Approximate values from a learned model for real and hypothetical materials (not simulated directly).

[ML-r²SCAN] MnSnP (C2/m): predicted VBM–CBM gap = 0.0 eV
[ML-r²SCAN] AuAsN2 (I-42d): predicted VBM–CBM gap = 0.0 eV
[ML-r²SCAN] YSrPS (R3m): predicted VBM–CBM gap = 0.9 eV
[ML-r²SCAN] FeGaZr6Y5P8 (C2/m): predicted VBM–CBM gap = 0.0 eV